amorphous As92Sr8 oxynitride with 30% N by ML-DFT (r2SCAN) (remark: a learned potential made the glass) → per-atom formation energy -1.41 eV/atom
amorphous Ga30Se70 by ML-r2SCAN+D3 (remark: a learned potential made the glass) → per-atom formation energy -0.39 eV/atom
a-S$_{18}$As$_{45}$Se$_{37}$ by ML-r2SCAN+D3 (remark: a learned potential made the glass) → per-atom formation energy -0.01 eV/atom
amorphous Sb63Al21Y16 oxynitride with 20% N by ML-DFT (r2SCAN) (remark: a learned potential made the glass) → per-atom formation energy -1.94 eV/atom
a-Ga$_{0.58}$Al$_{0.42}$O$_{0.83}$N$_{0.447}$ by ML-DFT (r2SCAN) (remark: a learned potential made the glass) → per-atom formation energy -1.99 eV/atom
a-Sb$_{15}$Te$_{85}$ by ML-r2SCAN+D3 (remark: a learned potential made the glass) → per-atom formation energy 0.07 eV/atom
a-Sb$_{34}$Se$_{66}$ by ML-r2SCAN+D3 (remark: a learned potential made the glass) → per-atom formation energy -0.14 eV/atom
a-Ge$_{27}$Si$_8$S$_{33}$Se$_{32}$ by ML-r2SCAN+D3 (remark: a learned potential made the glass) → per-atom formation energy -0.29 eV/atom
amorphous Si78Sr16Mg6 oxide by ML-DFT (r2SCAN) (remark: a learned potential made the glass) → per-atom formation energy -2.99 eV/atom
a-Sb$_{28}$Ga$_{16}$Ge$_{11}$Se$_{45}$ by ML-r2SCAN+D3 (remark: a learned potential made the glass) → per-atom formation energy -0.25 eV/atom
a-S$_{69}$Se$_{31}$ by ML-r2SCAN+D3 (remark: a learned potential made the glass) → per-atom formation energy 0.05 eV/atom
a-Te$_{0.66}$La$_{0.19}$Mg$_{0.15}$O$_{0.878}$N$_{0.585}$ by ML-DFT (r2SCAN) (remark: a learned potential made the glass) → per-atom formation energy -1.44 eV/atom
a-As$_{20}$Ga$_4$Se$_{69}$S$_7$ by ML-r2SCAN+D3 (remark: a learned potential made the glass) → per-atom formation energy -0.02 eV/atom
amorphous Si46As19Se35 by ML-r2SCAN+D3 (remark: a learned potential made the glass) → per-atom formation energy -0.21 eV/atom
amorphous Sc59Si33Ti8 oxide by ML-DFT (r2SCAN) (remark: a learned potential made the glass) → per-atom formation energy -3.34 eV/atom
a-Si$_{0.55}$Sc$_{0.35}$La$_{0.1}$O$_{1.62}$N$_{0.103}$ by ML-DFT (r2SCAN) (remark: a learned potential made the glass) → per-atom formation energy -3.14 eV/atom
a-Al$_{0.48}$Si$_{0.38}$Ta$_{0.14}$O$_{1.423}$N$_{0.271}$ by ML-DFT (r2SCAN) (remark: a learned potential made the glass) → per-atom formation energy -2.66 eV/atom
amorphous 30.7Al$_2$O$_3$–57.5SiO$_2$–11.8MgO (mol%) by ML-DFT (r2SCAN) (remark: a learned potential made the glass) → per-atom formation energy -3.00 eV/atom
a-Si$_{29}$Sb$_{12}$Te$_{59}$ by ML-r2SCAN+D3 (remark: a learned potential made the glass) → per-atom formation energy 0.01 eV/atom
amorphous S69Sr22La9 oxide by ML-DFT (r2SCAN) (remark: a learned potential made the glass) → per-atom formation energy -2.50 eV/atom
amorphous 90.1SiO$_2$–9.9Ta$_2$O$_5$ (mol%) by ML-DFT (r2SCAN) (remark: a learned potential made the glass) → per-atom formation energy -2.92 eV/atom
a-Ge$_{22}$Si$_{22}$Sb$_{11}$S$_{29}$Te$_{16}$ by ML-r2SCAN+D3 (remark: a learned potential made the glass) → per-atom formation energy -0.14 eV/atom
amorphous Al47Sc34Si19 oxide by ML-DFT (r2SCAN) (remark: a learned potential made the glass) → per-atom formation energy -3.27 eV/atom
amorphous 54.8SrO–37.6SiO$_2$–7.5Ta$_2$O$_5$ (mol%) by ML-DFT (r2SCAN) (remark: a learned potential made the glass) → per-atom formation energy -3.17 eV/atom